ML-r²SCAN+rVV10 gives BaF₂(111) covered by Bi₂Se₃O₁₀(100), lattice match 3 (remark: this method failed a lab check) a work of separation of 0.4 J/m². ML-r²SCAN+U gives SrMn₃O(PO₄)₃ [P2₁/m] a bulk modulus of 83 GPa.